Mg$_3$AlSb$_3$ [Pnma, no. 62]; ML-r²SCAN+rVV10 (remark: without LO-TO splitting); highest optical phonon frequency at Γ: 311 1/cm
GaCaBr5 [Pnma]; ML-HSEsol (remark: without LO-TO splitting); highest optical phonon frequency at Γ: 309 1/cm
MgMn$_3$S$_4$ [Pmn2$_1$, no. 31]; ML-r²SCAN+rVV10 (remark: without LO-TO splitting); highest optical phonon frequency at Γ: 342 1/cm
Rb$_2$NaLuF$_6$ [Fm$\bar{3}$m, no. 225]; ML-r²SCAN (remark: without LO-TO splitting); highest optical phonon frequency at Γ: 503 1/cm
Ni$_3$(AsO$_4$)$_2$ (nickel arsenate) [P2$_1$/c, no. 14]; ML-r²SCAN+U (remark: without LO-TO splitting); highest optical phonon frequency at Γ: 865 1/cm
Mg2BeO3 [Pmmn]; ML-r²SCAN+U+rVV10 (remark: without LO-TO splitting); highest optical phonon frequency at Γ: 856 1/cm
Sr$_2$CaLa$_2$Ti$_3$O$_{12}$ [P1, no. 1]; ML-r²SCAN (remark: without LO-TO splitting); highest optical phonon frequency at Γ: 810 1/cm
AlInTe2As2 [P213]; ML-r²SCAN (remark: without LO-TO splitting); highest optical phonon frequency at Γ: 329 1/cm
C$_3$H$_3$MnRbO$_6$ [P2$_1$3, no. 198]; ML-r²SCAN+U+rVV10 (remark: without LO-TO splitting); highest optical phonon frequency at Γ: 2957 1/cm
PdScF5 [C2/c]; ML-r²SCAN+U (remark: without LO-TO splitting); highest optical phonon frequency at Γ: 597 1/cm
CsMgPO4 [Pna21]; ML-r²SCAN (remark: without LO-TO splitting); highest optical phonon frequency at Γ: 1143 1/cm
YErAl$_2$O$_6$ [P$\bar{1}$, no. 2]; ML-PBE0 (remark: without LO-TO splitting); highest optical phonon frequency at Γ: 787 1/cm